Surrogate-model predictions

crystal; theory; remark; work of separation [J/m²]
Im-3m W(110) on P-3m1 BaMg2Sb2(10-11); ML-predicted r2SCAN+rVV10; this method failed a lab check: work of separation; 1.61
P42/mnm CrO2(110) on I4/mmm VNi3(101); ML-predicted r2SCAN+rVV10; -; 3.98